Surrogate-model predictions

According to estimated HSE06, C on N's site next to W on B's site in h-BN (P63/mmc) (remark: shallow levels aren't counted) has a (1−/0) defect level above the top of the valence band of 5.16 eV.